# A fitted model's guesses for materials that may not exist

We ran ML-r²SCAN on CaSr on amorphous Al2O3 with 2 O/nm² between them (remark: a learned potential made the glass; this method failed a lab check) and found that its effective work function is 3.19 eV. We ran ML-r²SCAN on crystalline ZrZn on an Al2O3 substrate, with 4.5 O/nm² at the interface (remark: a learned potential made the glass; this method failed a lab check) and found that its effective work function is 3.87 eV. When Ba3Nb on an Al2O3 substrate is calculated with ML-r²SCAN (remark: a learned potential made the glass; this method failed a lab check), the effective work function is 3.26 eV. When Ni3Au on amorphous ZrO2 with 2 O/nm² between them is calculated with ML-r²SCAN (remark: a learned potential made the glass; this method failed a lab check), the effective work function is 4.76 eV. We ran ML-r²SCAN on crystalline WZr on a HfO2 substrate, with 4.5 O/nm² at the interface (remark: a learned potential made the glass; this method failed a lab check) and found that its effective work function is 3.70 eV. When MnPd on a ZrO2 substrate is calculated with ML-r²SCAN (remark: a learned potential made the glass; this method failed a lab check), the effective work function is 4.40 eV. When CoSb on a HfO2 substrate is calculated with ML-r²SCAN (remark: a learned potential made the glass; this method failed a lab check), the effective work function is 4.79 eV. We ran ML-r²SCAN on CuIn on a HfO2 substrate (remark: a learned potential made the glass; this method failed a lab check) and found that its effective work function is 4.06 eV. When Mg3Ba on a ZrO2 substrate is calculated with ML-r²SCAN (remark: a learned potential made the glass; this method failed a lab check), the effective work function is 3.52 eV. We ran ML-r²SCAN on Zr3Hf on an Al2O3 substrate, with 7 O/nm² at the interface (remark: a learned potential made the glass; this method failed a lab check) and found that its effective work function is 3.50 eV. We ran ML-r²SCAN on Zn3Mg on a ZrO2 substrate (remark: a learned potential made the glass; this method failed a lab check) and found that its effective work function is 3.61 eV. We ran ML-r²SCAN on largely disordered VAl on a ZrO2 substrate (remark: a learned potential made the glass; this method failed a lab check) and found that its effective work function is 3.76 eV. When Zr on a HfSiO4 substrate, with 7 O/nm² at the interface is calculated with ML-r²SCAN (remark: a learned potential made the glass; this method failed a lab check), the effective work function is 3.92 eV. When largely disordered IrCa on a ZrO2 substrate is calculated with ML-r²SCAN (remark: a learned potential made the glass; this method failed a lab check), the effective work function is 3.58 eV. When TlPb on a HfO2 substrate is calculated with ML-r²SCAN (remark: a learned potential made the glass; this method failed a lab check), the effective work function is 3.98 eV. We ran ML-r²SCAN on crystalline Ta3Au on a ZrO2 substrate (remark: a learned potential made the glass; this method failed a lab check) and found that its effective work function is 3.75 eV.